Estimated by a model fitted to DFT

compound	symmetry	case	functional	hopping barrier for long-range diffusion [eV]
HfO2	P21/c	+1 state of the As_O-V_O pair, monoclinic	ML-predicted r2SCAN	2.87